Sr8RhSi2O14 (C2); ML-r2SCAN shifted to the HSE06 gap; long-wavelength birefringence: 0.08
CaCs6Se4 (P63mc); ML-r2SCAN+rVV10 shifted to the HSE06 gap; long-wavelength birefringence: 0.007
In2BaP2 (P21/m); ML-r2SCAN+rVV10 shifted to the HSE06 gap; long-wavelength birefringence: 0.14
GaInNa2Te4 (I-4); ML-r2SCAN+rVV10 shifted to the HSE06 gap; long-wavelength birefringence: 0.06
ScYLa14O24 (Pmma); ML-r2SCAN shifted to the HSE06 gap; long-wavelength birefringence: 0.007
Co4Sc3O8 (R-3m); ML-r2SCAN+U shifted to the HSE06 gap; long-wavelength birefringence: 0.05
CoZr3Sn2As6O24 (P1); ML-r2SCAN+U shifted to the HSE06 gap; long-wavelength birefringence: 0.04
P8H13F2N3O3S (P21); ML-r2SCAN+rVV10 shifted to the HSE06 gap; long-wavelength birefringence: 0.07
CdRb2GeTe4 (I-42m); ML-r2SCAN+rVV10 shifted to the HSE06 gap; long-wavelength birefringence: 0.27
Sn4K2O9 (C2/m); ML-r2SCAN shifted to the HSE06 gap; long-wavelength birefringence: 0.04
N16H16BFeP (P-1); ML-r2SCAN+rVV10 shifted to the HSE06 gap; long-wavelength birefringence: 0.17
Ni4Co2V3NbO16 (C2/c); ML-r2SCAN+U shifted to the HSE06 gap; long-wavelength birefringence: 0.05
C13H18S4O2 (P-1); ML-r2SCAN+rVV10 shifted to the HSE06 gap; long-wavelength birefringence: 0.22
Ba12Cd6Ge3Se3I16 (P-1); ML-r2SCAN shifted to the HSE06 gap with spin–orbit coupling; long-wavelength birefringence: 0.11
C11H14N2O6S (P21); ML-r2SCAN+U shifted to the HSE06 gap; long-wavelength birefringence: 0.17
CuK3O2 (P41212); ML-r2SCAN shifted to the HSE06 gap; long-wavelength birefringence: 0.019
C6H13ClO4 (P2/c); ML-r2SCAN+rVV10 shifted to the HSE06 gap; long-wavelength birefringence: 0.05
C16H11CoN4O3 (P-1); ML-r2SCAN+rVV10 shifted to the HSE06 gap; long-wavelength birefringence: 0.4
PbAgCsF6 (P312); ML-r2SCAN shifted to the HSE06 gap; long-wavelength birefringence: 0.03
CuAlO5As (Pnma); ML-r2SCAN shifted to the HSE06 gap; long-wavelength birefringence: 0.09
Mg8N4OF2 (I4/mmm); ML-r2SCAN+rVV10 shifted to the HSE06 gap; long-wavelength birefringence: 0.023
CaCsBr3 (Pnma); ML-r2SCAN+rVV10 shifted to the HSE06 gap; long-wavelength birefringence: 0.004
Ca2TiOF6 (Cc); ML-r2SCAN shifted to the HSE06 gap; long-wavelength birefringence: 0.12
Ba2YCu2FeO7 (Ima2); ML-r2SCAN+U shifted to the HSE06 gap; long-wavelength birefringence: 0.24